Machine-learning estimates, not calculations

La (111)/MoSi-terminated Mo₃Si (001) stack / ML-r²SCAN+rVV10 (remark: this method has passed no lab check, and failed one on pairs that react) / ideal work of separation: 3.05 J m-2
P63/mmc Pt2Si3(0001) on Pm-3m CsPbF3(100) / ML-r²SCAN+rVV10 (remark: this method failed a lab check: work of separation) / ideal work of separation: 0.74 J m-2
hexagonal CdS (10-10) on a Ba₂SnO₄ (001) substrate / ML-r²SCAN+rVV10 / ideal work of separation: 0.67 J m-2
C2/m Sb2AsS2(20-1) on Pnma SrH2(100) / ML-r²SCAN+rVV10 / ideal work of separation: 0.46 J m-2
Im-3m Ir3Ge7(100) on Fm-3m Pd(100) / ML-r²SCAN+rVV10 / ideal work of separation: 3.72 J m-2
PtCoO₂ (01-12) on a GdVO₄ (100) substrate / ML-r²SCAN+rVV10 (remark: this method failed a lab check: work of separation) / ideal work of separation: 1.27 J m-2
Nb₂B₃ (010) on a hexagonal C (0001) substrate / ML-r²SCAN+rVV10 / ideal work of separation: 1.29 J m-2
Sc₃InN (100) on a SiO₂ (001) (P4₁2₁2) substrate / ML-r²SCAN+rVV10 (remark: this method failed a lab check: work of separation) / ideal work of separation: 2.49 J m-2
P63/mmc AlTi4N3(0001) on Fd-3m YIr2(111) / ML-r²SCAN+rVV10 / ideal work of separation: 4.22 J m-2
Ni₃N (0001) on a MgSe (100) substrate / ML-r²SCAN+rVV10 (remark: this method failed a lab check: work of separation) / ideal work of separation: 1.61 J m-2
rhombohedral MoS₂ (0001) on a KLaTe₂ (11-20) substrate / ML-r²SCAN+rVV10 / ideal work of separation: 0.3 J m-2
LaCuO₃ (01-12) on a Ga₂AsP (001) [zincblende (100)] substrate / ML-r²SCAN+rVV10 (remark: this method failed a lab check: work of separation) / ideal work of separation: 3.12 J m-2